ML estimates (not first-principles results):

* TlAuS [Cmce], (201) surface, from the bulk band edges: ML-HSE06 hybrid DFT ionization potential 4.99 eV